Machine-learning estimates, not calculations

ML-estimated HSE run on zinc telluride, Li–vacancy complex (LiZn–VTe) (remark: shallow levels aren't counted) finished: ε(+/-) − E_v = 1.31 eV
ML-estimated HSE run on zinc(II) oxide, In–F complex (In(Zn)–F(i)) finished: binding energy E_b (> 0 is attractive) for neutral defects = 2.65 eV
estimated HSE run on rutile stannic oxide, F–Na complex (F(i)–Na(i)) (remark: shallow levels aren't counted) finished: ε(+/0) − E_v = 0.58 eV
ML-estimated HSE run on ordered Hf0.5Zr0.5O2 (space group Pc), As–Li complex (As(Hf)–Li(i)), compositionally ordered alloy (remark: shallow levels aren't counted) finished: E_c − ε(2+/0) = 2.31 eV
ML-estimated HSE run on CuAu-I ordered In0.5Ga0.5As, P–Sr complex (PIn–SrGa), compositionally ordered alloy finished: binding energy E_b (> 0 is attractive) for P(In)^•• + Sr(Ga)′ → (P(In)–Sr(Ga))^• = 0.94 eV
ML-estimated HSE run on polar orthorhombic hafnia (space group Pca21), Lu–Mg complex (LuHf–MgHf) (remark: shallow levels aren't counted) finished: ε(+/0) − E_v = 0.63 eV
ML-predicted HSE run on 3C-silicon carbide (space group F-43m), S interstitial migration, -2 charge state finished: migration barrier = 1.93 eV
ML-HSE run on alpha-quartz silicon dioxide (space group P3221), N–Na complex (N(i)–Na(i)) (remark: shallow levels aren't counted) finished: ε(+/0) − E_v = 2.59 eV
estimated HSE run on h-boron nitride, Li–Be complex (Li(B)–Be(i)) finished: binding energy E_b (> 0 is attractive) for Li(B)′′ + Be(i)^× → (Li(B)–Be(i))′′ = 1.72 eV
surrogate HSE run on wurtzite AlN (space group P63mc), C on Al's site next to Sr on Al's site finished: binding energy E_b (> 0 is attractive) for C(Al)′′ + Sr(Al)′ → (C(Al)–Sr(Al))′′′ = 0.33 eV
surrogate HSE run on zinc-blende GaAs (space group F-43m), interstitial Cu next to interstitial Mn finished: binding energy E_b (> 0 is attractive) for Cu(i)^• + Mn(i)^× + e⁻ → (Cu(i)–Mn(i))^× = 0.57 eV
ML-estimated HSE run on theta-aluminum oxide, Sc–Na complex (Sc(Al)–Na(i)) finished: binding energy E_b (> 0 is attractive) for Sc(Al)^× + Na(i)^• → (Sc(Al)–Na(i))^• = 0.11 eV
ML-predicted HSE run on beta-Ga2O3 (space group C2/m), Sc on Ga's site next to Si on O's site finished: binding energy E_b (> 0 is attractive) for Sc(Ga)^× + Si(O)^•• → (Sc(Ga)–Si(O))^•• = 0.09 eV
estimated HSE run on rhombohedral LaAlO3 (space group R-3c), Be on Al's site next to Sc on La's site (remark: shallow levels aren't counted) finished: acceptor ionization energy (0/-) = 0.77 eV
ML-predicted HSE run on C (space group Fd-3m), Ni migration by the interstitial mechanism, diamond-cubic, charge +1 finished: migration barrier = 0.48 eV
ML-predicted HSE run on monoclinic zirconium dioxide (space group P21/c), complex formed by a Nb substitutional on Zr and a vanadium interstitial (remark: shallow levels aren't counted) finished: ε(-/2-) − E_v = 5 eV